Estimated by a model fitted to DFT

We ran ML-estimated r2SCAN+rVV10 on Pm-3m TmMg(100) on Fd-3m Si(110) (remark: this method failed a lab check: work of separation) and found that its interfacial work of separation is 3.23 J m-2.

When a Cu2SnTe3(010)/NdPt2(110) stack is calculated with ML-estimated r2SCAN+rVV10, the interfacial work of separation is 1.71 J m-2.

We ran ML-estimated r2SCAN+rVV10 on a HfB2(0001)/rhombohedral InSe(0001) stack (remark: this method failed a lab check: work of separation) and found that its interfacial work of separation is 2.22 J m-2.

When a NdMg2(111)/SrIn2P2(0001) stack is calculated with ML-estimated r2SCAN+rVV10 (remark: this method failed a lab check: work of separation), the interfacial work of separation is 2.11 J m-2.

When a NbAu2(11-20)/Ba2Nb5O9(001) stack is calculated with ML-estimated r2SCAN+rVV10, the interfacial work of separation is 1.77 J m-2.

When R-3c Zr3O(0001) on Cmc21 Mg2PN3(100) is calculated with ML-estimated r2SCAN+rVV10 (remark: this method failed a lab check: work of separation), the interfacial work of separation is 1.9 J m-2.

When a La2BiO2(103)/SmSI(0001) stack is calculated with ML-estimated r2SCAN+rVV10 (remark: this method failed a lab check: work of separation), the interfacial work of separation is 0.53 J m-2.

When a PdCoO2(0001)/TiAl3(112) stack is calculated with ML-estimated r2SCAN+rVV10, the interfacial work of separation is 5.85 J m-2.